Rough figures, taken from calculations and perturbed at random.

For diffusion of W-site Al via W vacancies in W (wolfram), we find the approximate r2SCAN meta-GGA vacancy formation energy to be 4.0 eV.
[approximate r²SCAN+rVV10] The work of separation for an Y5Ge3(0001) (P63/mcm)/PdTe(0001) (P63/mmc) junction is 2.9 J/m².
For diffusion of interstitial Br in bixbyite scandium sesquioxide (-1 charge state) (remark: In r2SCAN a form with the displaced host atom further from the guest, or the host further rearranged, lies up to 1.2 eV below the lowest compact form), approximate r2SCAN meta-GGA gives the migration barrier (in all three dimensions) as 1.79 eV.
For diffusion of interstitial Ti in bixbyite yttrium sesquioxide (+4 charge state) (remark: r2SCAN's barrier changed by -0.51 eV from the smaller supercell to the larger, so it may not be converged in the cell's size), the migration barrier (in all three dimensions) at the approximate r2SCAN meta-GGA level of theory is 1.96 eV.
Here the metastable transition level above valence band (-2/-3) for a defect pair of the O vacancy and Sc replacing Hf (V_O–Sc_Hf) in HfO2 (hafnium(IV) oxide) (#29) is given by approximate PBE0 as 5.9 eV.
Going by approximate HSE06 (VASP, on a learned potential's structure, coarse mesh), the segregation energy per defect for the Mo Σ9(114) GB with S segregated to the spacious substitutional site should be -1.5 eV.
Next is diffusion of interstitial As in bixbyite scandium sesquioxide (+5 charge state) (remark: r2SCAN's barrier changed by -0.57 eV from the smaller supercell to the larger, so it may not be converged in the cell's size), where approximate r2SCAN meta-GGA puts the migration barrier (in all three dimensions) at 1.50 eV.
This section concerns monolayer PtTeSe stacked on monolayer PtSe2, whose electron barrier from the lower sheet into the upper in approximate r²SCAN+rVV10 with HSE06 band edges is about -0.37 eV.
Going by approximate r2SCAN meta-GGA, the solute-vacancy binding energy (positive if they attract) for diffusion of Ni-site Si via Ni vacancies in Ni (nickel) should be about 0.12 eV.
With exchange and correlation described by approximate HSE06 hybrid DFT, the binding energy (positive if they attract) (between neutral defects) for a defect pair of the W vacancy and Mo replacing W (V_W–Mo_W) in 2H-tungsten(IV) sulfide (#194) is -0.33 eV.
The metastable transition level below conduction band (0/-1) obtained with approximate HSE06 hybrid DFT for a defect pair of O replacing As and N replacing As (O_As–N_As) in GaAs (gallium monoarsenide) (remark: the host may rearrange around N_As–O_As(-1)) is about 0.2 eV.
For the vacancy formation energy of Sn migration by the vacancy mechanism in Ru (P63/mmc, hcp, on Ru's site, paired with a vacancy of Ru), approximate r2SCAN meta-GGA yields 2.6 eV.
Approximate r2SCAN meta-GGA | diffusion of La-site Si via La vacancies in hexagonal lanthanum sesquioxide (-2 charge state) (remark: The lowest form's or the saddle's largest moves, in the smaller cell and then in HSE06, add up to over 0.8 Å, so HSE06's value is less sure) | upper bound on the migration barrier (in all three dimensions) | 3.35 eV
